Compound  Symmetry  System  Theory  Remark  Result
Ra5Nb4O15(10-10) slab  P-3m1  from the bulk band edges  ML-r²SCAN  -  ionization energy 5.31 eV
Be4CrBi4  P6_3mc  -  ML-HSE  -  predicted energy gap 0.00 eV
TlGeTa2Te2  P6_3/mmc  -  ML-r²SCAN+rVV10  -  free-carrier plasma frequency 2.88 eV
ScMn2MoO7  P-1  -  ML-r²SCAN+U  -  m_h* 3.8 mₑ
ordered ZnSe0.2S0.8  I-4m2  sulfur-site vacancy (VS)  ML-HSE  further charges may be stable  (0/-) level relative to the valence band maximum 2.69 eV
Mn2FeRu  C2/m  -  ML-r²SCAN  -  intrinsic resistivity at 300 K 45.8 μΩ-cm
La6MgNb2Si3Pd10Au  I4mm  -  ML-r²SCAN  -  free-carrier plasma frequency 2.53 eV
Ga3Sb/a-Al2O3 gate stack  -  -  ML-r²SCAN  a learned potential made the glass  unrelaxed interfacial separation energy per unit area 0.63 J/m^2
amorphous La9Te56S35  -  -  ML-r²SCAN with HSE06's shift  a learned potential made the glass; this method failed a lab check  predicted optical band gap E_g from the Tauc plot 0.75 eV
TiCr2/β-Ga2O3(010) interface  -  -  ML-r²SCAN  -  specific interface energy γ_i -0.82 J/m^2
V3CrFe2(201) slab  P4/mmm  -  ML-r²SCAN  -  E_vac − E_F 3.99 eV
Tl2TiO3  Pban  -  ML-HSE  -  predicted energy gap 2.83 eV
Fr5O6At  P-43m  -  ML-r²SCAN  -  Tr(κ_L)/3 of the isotopically pure material at 300 K (BTE, r2SCAN functional) 0.54 W/(m K)
CuBS2(110) on top of BaZrN2(001)  -  -  ML-r²SCAN+rVV10 with HSE06 band edges  -  valence band lineup (CuBS2 measured from BaZrN2) -1.62 eV
melt-quenched amorphous Al0.67P0.33O1.83  -  -  ML-r²SCAN with HSE06's shift  a learned potential made the glass; this method failed a lab check  predicted optical band gap E_g from the Tauc plot 6.57 eV
K3Pb(HF2)F6(010) slab  C2/c  from the bulk band edges  ML-HSE  -  ionization energy 8.62 eV
Cu3Au(111) on KMgF3(110) (cubic perovskite structure)  -  -  ML-r²SCAN+rVV10 with HSE06 band edges  -  n-type Schottky barrier height 3.67 eV
La0.5Bi0.5ScO3/Sr0.5Ca0.5Sn0.5Ti0.5O3 heterojunction, (001) orientation, at the in-plane lattice constant of Ba0.5Ca0.5TiO3  -  -  an ML model of a dielectric-dependent hybrid + spin-orbit coupling  this method failed a lab check  valence band lineup (La0.5Bi0.5ScO3 measured from Sr0.5Ca0.5Sn0.5Ti0.5O3) 1.40 eV
NiPdSe3(001) slab  P2_1/m  -  ML-r²SCAN  -  E_vac − E_F 5.31 eV
MgS/GaAsSb (Sb content 18.75%) heterojunction, (001) orientation, at the in-plane lattice constant of InP  -  -  ML-HSE06 + spin-orbit coupling  this method failed a lab check  valence band lineup (MgS measured from GaAs0.8125Sb0.1875) -2.34 eV
YPaCr2SeO7  Pna2_1  -  ML-r²SCAN  -  electron band mass 13.1 mₑ
SrNi2P3  P2_1/c  diffusion of interstitial nickel, ion charge: 3, path: the easiest  ML-r²SCAN on a learned potential's paths  -  migration energy ΔE_m 0.79 eV
F-43m AlSb(100) on Pnma Ni2Si(001)  -  -  ML-r²SCAN+rVV10  this method failed a lab check  interface separation energy 2.43 J/m^2
YbBi2O4Br  I-42m  at T = 300 K  ML-r²SCAN  -  lattice thermal conductivity without isotope scattering 4.8 W/(m K)